# Output of a DFT surrogate for known or invented materials

Ge$_{42}$Se$_{41}$Te$_{10}$Sb$_7$ glass by an ML model of a learned potential -> mass density 4.88 g/cm³
Te$_{0.64}$Ta$_{0.18}$Sc$_{0.18}$O$_{1.74}$N$_{0.17}$ glass by an ML model of a learned potential -> mass density 5.03 g/cm³